About these data: all values are estimated by a machine-learned model of the named method and are neither calculated nor measured. Some random noise has been added.

Modelling the nearest-neighbour configuration of substitutional N on the O site and As at a site normally held by Sn in SnO2 (remark: all defects neutral) with estimated HSE06, one finds that the pairwise binding energy is 2.3 eV.
Next is one Au atom in place of a host Si atom paired with substitutional Hf on the Si site at nearest-neighbour distance in 4H-SiC, where estimated HSE06 puts the binding energy (cost of moving the two defects far apart, all species neutral) at about 0.6 eV.
The value we adopt for the estimated HSE06 neutral complex binding energy of the Ge_Al substitutional defect adjacent to Hf at an interstitial site in zinc-blende AlAs is 0.63 eV.
Here the defect binding energy (pair and separate parts all uncharged, positive means bound) for Fe occupying one In site with F at an interstitial site as its nearest neighbour in In2O3 is given by estimated HSE06 as 0.9 eV.
